Surrogate-model predictions

Q: What does ML-r²SCAN+rVV10 give for a film of Dy(0001) on Cu6Sn5(100)?
A: The work per unit area to separate the interface into two free surfaces is 2.61 J/m².

Q: What does ML-r²SCAN+rVV10 give for a film of Hf3Al3C5(0001) on Pd2Si(10-10)?
A: The work per unit area to separate the interface into two free surfaces is 3.25 J/m².

Task: estimate the ML-r²SCAN+rVV10 result for Pmmn TaNi3(100) on P2/c ZnWO4(010) (remark: this method failed a lab check: work of separation).
Answer: work per unit area to separate the interface into two free surfaces 1.92 J/m²

Q: What does ML-r²SCAN+rVV10 give for P4/mmm CuAu(110) on P6/mmm MgB2(0001)?
A: The work per unit area to separate the interface into two free surfaces is 3.18 J/m².

Q: What does ML-r²SCAN+rVV10 give for a film of HfRu(110) on 1T'-MoTe2(001)?
A: The work per unit area to separate the interface into two free surfaces is 1.8 J/m².

Q: What does ML-r²SCAN+rVV10 give for a film of CuGaSe2(110) on AlSb(110)?
A: The work per unit area to separate the interface into two free surfaces is 0.51 J/m².

Q: What does ML-r²SCAN+rVV10 give for a film of InAs(100) on cubic GaN(100)?
A: The work per unit area to separate the interface into two free surfaces is 2.79 J/m².

Q: What does ML-r²SCAN+rVV10 give for a film of ScGe(111) on ZrGe(110)?
A: The work per unit area to separate the interface into two free surfaces is 1.98 J/m².

Q: What does ML-r²SCAN+rVV10 give for a film of Al(100) on NiSi2(110)?
A: The work per unit area to separate the interface into two free surfaces is 1.81 J/m².

Task: estimate the ML-r²SCAN+rVV10 result for a film of TaNi3(010) on AlAs(110) (remark: this method failed a lab check: work of separation).
Answer: work per unit area to separate the interface into two free surfaces 2.98 J/m²

Task: estimate the ML-r²SCAN+rVV10 result for a film of ZrIr3(100) on Tm(10-10).
Answer: work per unit area to separate the interface into two free surfaces 4.92 J/m²

Task: estimate the ML-r²SCAN+rVV10 result for a film of Nb3Al2C(110) on Pd(110).
Answer: work per unit area to separate the interface into two free surfaces 4.89 J/m²

Q: What does ML-r²SCAN+rVV10 give for a film of MgGeAs2(001) on rhombohedral BaTiO3(11-20)?
A: The work per unit area to separate the interface into two free surfaces is 1.14 J/m².

Task: estimate the ML-r²SCAN+rVV10 result for P3121 BaZnO2(01-12) on Fm-3m NaBr(100).
Answer: work per unit area to separate the interface into two free surfaces 0.7 J/m²

Q: What does ML-r²SCAN+rVV10 give for a film of In(101) on LaH2(111)?
A: The work per unit area to separate the interface into two free surfaces is 1.44 J/m².

Task: estimate the ML-r²SCAN+rVV10 result for a film of FeAl3Si2(001) on PbSe(110) (remark: this method failed a lab check: work of separation).
Answer: work per unit area to separate the interface into two free surfaces 1.24 J/m²

Task: estimate the ML-r²SCAN+rVV10 result for a film of Ti2GaC(0001) on TbHg(100).
Answer: work per unit area to separate the interface into two free surfaces 3.3 J/m²

Q: What does ML-r²SCAN+rVV10 give for a film of MgAu(110) on Si2N2O(010) (remark: this method failed a lab check: work of separation)?
A: The work per unit area to separate the interface into two free surfaces is 1.79 J/m².

Task: estimate the ML-r²SCAN+rVV10 result for a film of Nb3Si2(110) on VN(100).
Answer: work per unit area to separate the interface into two free surfaces 2.82 J/m²

Q: What does ML-r²SCAN+rVV10 give for P63/mmc PtSn(10-11) on I41md TaP(001)?
A: The work per unit area to separate the interface into two free surfaces is 3.89 J/m².

Q: What does ML-r²SCAN+rVV10 give for a film of Pd2Si(11-21) on AgCoO2(0001) (remark: this method failed a lab check: work of separation)?
A: The work per unit area to separate the interface into two free surfaces is 2.32 J/m².

Q: What does ML-r²SCAN+rVV10 give for a film of TaSi2(10-10) on K2PtCl6(100) (remark: this method failed a lab check: work of separation)?
A: The work per unit area to separate the interface into two free surfaces is 0.84 J/m².

Task: estimate the ML-r²SCAN+rVV10 result for the Co(0001)–YTaO4(−111) (M′-fergusonite type) interface (remark: this method failed a lab check: a work of adhesion's change between two substrates).
Answer: reversible work per unit area to separate the interface into two free surfaces 1.15 J/m²

Task: estimate the ML-r²SCAN+rVV10 result for La(111) on Sn-ended Ti2SnC(0001) (211 MAX structure) (remark: this method has passed no lab check, and failed one on pairs that react).
Answer: reversible work per unit area to separate the interface into two free surfaces 2.67 J/m²